Machine-learning estimates, not calculations

Within ML-r2SCAN+rVV10, Ni(001) on top of Si-ended La₂SiO₅(010) (X1 oxyorthosilicate structure) (remark: this method failed a lab check: a work of adhesion's change between two substrates) is found to have a W_sep of 1.18 J m⁻².

GaP(100) covered by ErAs(100) was studied in ML-r2SCAN+rVV10 (remark: this method failed a lab check: work of separation), where its W_sep equals 0.98 J m⁻².

Within ML-r2SCAN+rVV10, Cmcm YGe(010) on Imm2 Cu2GeTe3(010) is found to have a W_sep of 1.43 J m⁻².

Within ML-r2SCAN+rVV10, P-3m1 Ta2C(0001) on P6/mmm MgB2(10-10) is found to have a W_sep of 5.72 J m⁻².

BaO₂(001) covered by LaCuOS(001) was studied in ML-r2SCAN+rVV10, where its W_sep equals 1.08 J m⁻².

Within ML-r2SCAN+rVV10, C2 Ni5Ge3(100) on Fd-3m ZrMo2(111) is found to have a W_sep of 4.76 J m⁻².

Within ML-r2SCAN+rVV10, SrZrN₂(101̄4) covered by HgCdO₂(100) is found to have a W_sep of 1.55 J m⁻².

Within ML-r2SCAN+rVV10, Ca₂SiO₄(010) covered by TmTl(110) (remark: this method failed a lab check: work of separation) is found to have a W_sep of 1.47 J m⁻².

Within ML-r2SCAN+rVV10, K(110) on top of V₂C(111) (ζ-Fe2N structure) (remark: this method has passed no lab check, and failed one on pairs that react) is found to have a W_sep of 0.96 J m⁻².

Within ML-r2SCAN+rVV10, Th₂N₂Te(101) covered by tetragonal YSi₂(001) (remark: this method failed a lab check: work of separation) is found to have a W_sep of 1.23 J m⁻².

Imm2 Cu2SnTe3(010) on Fm-3m ThP(100) was studied in ML-r2SCAN+rVV10, where its W_sep equals 0.86 J m⁻².

Mg(0001) on VSi-ended V3Si(001) (A15 structure) was studied in ML-r2SCAN+rVV10 (remark: this method has passed no lab check, and failed one on pairs that react), where its W_sep equals 2.2 J m⁻².

Ca₃SiO(110) covered by Li₂O(111) was studied in ML-r2SCAN+rVV10, where its W_sep equals 0.52 J m⁻².

Within ML-r2SCAN+rVV10, Cr(110) on GeO2(0001) (quartz structure) (remark: this method failed a lab check: a work of adhesion's change between two substrates) is found to have a W_sep of 1.66 J m⁻².

Au(111) on top of Nb₂O₅(100) (B-type pentoxide structure) was studied in ML-r2SCAN+rVV10 (remark: this method failed a lab check: a work of adhesion's change between two substrates), where its W_sep equals 0.62 J m⁻².

BeO(0001)A covered by ScB₂(0001) was studied in ML-r2SCAN+rVV10 (remark: this method failed a lab check: work of separation), where its W_sep equals 3.05 J m⁻².

Within ML-r2SCAN+rVV10, K₃Bi(0001) covered by AuZn(111) (remark: this method failed a lab check: work of separation) is found to have a W_sep of 1.05 J m⁻².

Mo₂B(001) covered by ZrSiS(001) was studied in ML-r2SCAN+rVV10, where its W_sep equals 2.88 J m⁻².

Within ML-r2SCAN+rVV10, BeTe(110) covered by K₂PtCl₆(110) is found to have a W_sep of 0.2 J m⁻².

LaMg(100) covered by MoSi₂(101) was studied in ML-r2SCAN+rVV10, where its W_sep equals 2.8 J m⁻².

ZnGa₂O₄(111) covered by MgGeP₂(100) was studied in ML-r2SCAN+rVV10, where its W_sep equals 2.25 J m⁻².

SiGe(110) covered by NaI(110) was studied in ML-r2SCAN+rVV10, where its W_sep equals 0.4 J m⁻².

Within ML-r2SCAN+rVV10, Cs₂PtCl₆(111) covered by HoRh(111) (remark: this method failed a lab check: work of separation) is found to have a W_sep of 1.44 J m⁻².

Within ML-r2SCAN+rVV10, PrCuS₂(001) covered by CuGaS₂(101) is found to have a W_sep of 0.73 J m⁻².